Rough figures, taken from calculations and perturbed at random

crystal & space group & case & method & result \\
\hline
cubic diamond (carbon) & - & Ge_C–As_C & approximate HSE06 & binding energy (positive if they attract) (As_C(+1) + Ge_C(0) → As_C–Ge_C(+1)) -2.29 eV \\
rutile germanium dioxide & #136 & V_O–Ga_Ge & approximate HSE06 & binding energy (positive if they attract) (between neutral defects) 3.05 eV \\
diamond cubic silicon & #227 & Na_i–B_Si & approximate HSE06 & binding energy (positive if they attract) (between neutral defects) 2.21 eV \\
HfZrO4 (HZO) & #7 & H_i–Sr_Hf, an ordered alloy & approximate HSE06 & binding energy (positive if they attract) (Sr_Hf(-2) + H_i(+1) → Sr_Hf–H_i(-1)) -0.34 eV \\